# ML estimates for possibly hypothetical materials (not simulated directly)

According to ML-r²SCAN with HSE06 band edges, a Si dopant on an Al site in Al2CS (P-4m2, tetragonal) (under the most favorable growth conditions for the defect) (remark: further charges may be stable) has an E_form (EF at midgap) of -0.1 eV.
According to ML-r2SCAN meta-GGA, MgGdAgSe2S (P-1, triclinic) has a ΔEf of -1.4 eV atom⁻¹.